Surrogate-model predictions for known or invented materials.

Q: What does ML-DFT-r2SCAN give for the (011) surface of Ti2VSn (Cmcm)?
A: The specific surface energy is 1.76 J/m2.

Task: estimate the ML-r2SCAN+U result for Na2MgCrF7 weberite.
Answer: compression modulus 67 GPa

Task: estimate the ML-r2SCAN+rVV10 result for a stack of two BiAsSe4 monolayers (remark: this method failed a lab check).
Answer: work of separation 0.270 J/m2

Task: estimate the ML-r2SCAN+rVV10 result for KMnBi (No. 129).
Answer: electron band mass 0.45 m₀

Q: What does ML-r2SCAN with HSE06 band edges give for an O-site vacancy in Gd3AlO6 (No. 36) (remark: further charges may be stable)?
A: The (1+/0) defect level above the top of the valence band is 4.36 eV.

Q: What does ML-r2SCAN+rVV10 give for amorphous Ga51Si27Al22 oxide (remark: a learned potential made the glass)?
A: The material density is 3.83 g/cm³.

Q: What does ML-r2SCAN with HSE06 band edges give for Rh2Si on c-BN(110) (remark: this method failed a lab check)?
A: The electron injection barrier is 2.91 eV.

Task: estimate the ML-r2SCAN with HSE06 band edges result for O vacancy in YGd3O6 (Ia-3) (in the growth that favours it most) (remark: further charges may be stable).
Answer: defect formation energy at mid-gap -1.21 eV

Q: What does ML-r2SCAN+rVV10 with HSE06 band edges give for R-3m NaLuS2 (10-14)/F-43m GaAs (100)?
A: The valence band offset of NaLuS2 with respect to GaAs is -2.06 eV.

Q: What does ML-DFT-r2SCAN give for C9H11AlN2 (C2/m) (at 300 K)?
A: The kL (no isotope scattering) is 2.02 W/m-K.

Q: What does ML-DFT-r2SCAN give for CoIr2Ge4 (C2/m)?
A: The estimated energy band gap is 0.00 eV.

Q: What does ML-r2SCAN with HSE06's shift give for Ta-Al-O-N glass (cation ratio Ta:Al = 76:24, N/(N+O) = 0.44) (remark: a learned potential made the glass; this method failed a lab check)?
A: The estimated Tauc gap is 3.36 eV.

Q: What does ML-r2SCAN+rVV10 give for the Tl (0001)/Mg-ended aluminium diboride-type MgB2 (0001) interface (remark: this method failed a lab check)?
A: The work of separation is 1.26 J/m2.

Q: What does an ML model of a learned potential give for Si-Ti-O-N glass (cation ratio Si:Ti = 55:45, N/(N+O) = 0.27)?
A: The mass density ρm is 3.21 g/cm³.

Task: estimate the ML-DFT-HSE06 result for Ba5SnCl5 (No. 12).
Answer: estimated energy band gap 0.00 eV

Q: What does ML-DFT-r2SCAN give for BiGa7Sb8O32 (No. 8)?
A: The clamped-ion permittivity ε∞ computed with the r2SCAN functional is 4.26.

Task: estimate the ML-DFT-r2SCAN result for FeW7Se16 (No. 187).
Answer: ħω_p 1.15 eV

Task: estimate the ML-r2SCAN+rVV10 result for the Be (0001)/anti-anatase-type Mo2N (001) interface (remark: this method failed a lab check).
Answer: work of separation 3.22 J/m2

Task: estimate the ML-r2SCAN+rVV10 result for Dy4N2Se3 (No. 14).
Answer: electron band mass 1.45 m₀

Task: estimate the ML-DFT-r2SCAN result for TlHfPtIr (F-43m).
Answer: compression modulus 177 GPa

Task: estimate the ML-DFT-r2SCAN result for PtPd3Si4 (No. 11).
Answer: estimated energy band gap 0.00 eV

Q: What does ML-DFT-r2SCAN give for CaTiGe2O7 (C2)?
A: The electron band mass is 10.6 m₀.

Task: estimate the ML-r2SCAN+rVV10 result for Im-3m Li (100) on top of R-3m As (0001) (remark: this method failed a lab check).
Answer: work of separation 1.30 J/m2

Task: estimate the ML-r2SCAN+rVV10 result for mercury gallium sulfide (No. 146).
Answer: electron band mass 0.230 m₀